Estimated by a model fitted to DFT

4H-silicon carbide in #186, C-vacancy-assisted migration of C-site Sn, charge state -2 by ML-estimated HSE06 hybrid DFT -> migration barrier 4.69 eV
In2O3 in Ia-3, Mo migration by the interstitial mechanism, bixbyite, charge +6 by ML-estimated r2SCAN meta-GGA -> migration barrier 1.72 eV
ZnTe in F-43m, Pt migration by the interstitial mechanism, zinc-blende, charge 0 by ML-estimated HSE06 hybrid DFT -> migration barrier 0.53 eV
HfO2 in Pca21, Fe migration by the interstitial mechanism, polar orthorhombic, charge +3 by ML-predicted HSE06 hybrid DFT -> migration barrier 3.12 eV
GaP in F-43m, Be migration by the vacancy mechanism, zinc-blende, on Ga's site, paired with a vacancy of Ga, charge -4 by surrogate r2SCAN meta-GGA -> migration barrier 2.09 eV
BeO in P63mc, Hf migration by the interstitial mechanism, wurtzite, charge +4 by ML-estimated r2SCAN meta-GGA -> migration barrier 2.91 eV
Y2O3 in Ia-3, Ba migration by the vacancy mechanism, bixbyite, on Y's site, paired with a vacancy of Y, charge -4 by estimated HSE06 hybrid DFT -> migration barrier 2.66 eV
SnO2 in P42/mnm, S migration by the interstitial mechanism, rutile, charge 0 by surrogate r2SCAN meta-GGA -> migration barrier 0.71 eV
α-quartz germania in #152, $\mathrm{Mn_{i}}$ diffusion, charge state +4 by ML-estimated HSE06 hybrid DFT -> migration barrier 0.8 eV
ZnO (zinc(II) oxide), $\mathrm{Cu_{i}}$ diffusion, charge state +2 by ML-estimated r2SCAN meta-GGA -> migration barrier 0.53 eV
zircon-type hafnium orthosilicate in #141, $\mathrm{Pd_{i}}$ diffusion, charge state +1 by estimated r2SCAN meta-GGA -> migration barrier 0.47 eV
CdTe (cadmium telluride), Cd-vacancy-assisted migration of Cd-site Ti, charge state 0 by ML-predicted HSE06 hybrid DFT -> migration barrier 1.41 eV
TiO2 in P42/mnm, Te migration by the vacancy mechanism, rutile, on O's site, paired with a vacancy of O, charge 0 by estimated HSE06 hybrid DFT -> migration barrier 2.76 eV
monoclinic zirconium dioxide in #14, $\mathrm{Mn_{i}}$ diffusion, charge state +4 by estimated r2SCAN meta-GGA -> migration barrier 2.44 eV
Au (gold), Au-vacancy-assisted migration of Au-site Pt by ML-estimated r2SCAN meta-GGA -> migration barrier 1.14 eV
InGaAs2 in P-4m2, B migration by the interstitial mechanism, ordered zinc-blende, charge +3 by ML-predicted r2SCAN meta-GGA -> migration barrier 1.2 eV
fluorite-type calcium fluoride in #225, $\mathrm{Sn_{i}}$ diffusion, charge state 0 by ML-estimated HSE06 hybrid DFT -> migration barrier 0.95 eV
β-gallium(III) oxide in #12, $\mathrm{P_{i}}$ diffusion, charge state +1 by surrogate HSE06 hybrid DFT -> migration barrier 1.06 eV
zinc blende boron arsenide in #216, B-vacancy-assisted migration of B-site Cu, charge state +1 by estimated r2SCAN meta-GGA -> migration barrier 2.87 eV
Si (silicon), $\mathrm{Cl_{i}}$ diffusion, charge state -1 by ML-estimated r2SCAN meta-GGA -> migration barrier 1.29 eV
AlAs in F-43m, O migration by the vacancy mechanism, zinc-blende, on As's site, paired with a vacancy of As, charge -2 by ML-estimated HSE06 hybrid DFT -> migration barrier 2.84 eV
fluorite-type nickel disilicide in #225, Ni-vacancy-assisted migration of Ni-site N by ML-predicted r2SCAN meta-GGA -> migration barrier 2.86 eV
InP (indium(III) phosphide), $\mathrm{Re_{i}}$ diffusion, charge state +2 by ML-predicted r2SCAN meta-GGA -> migration barrier 1.23 eV
AlN (aluminum nitride), $\mathrm{B_{i}}$ diffusion, charge state +1 by estimated r2SCAN meta-GGA -> migration barrier 1.28 eV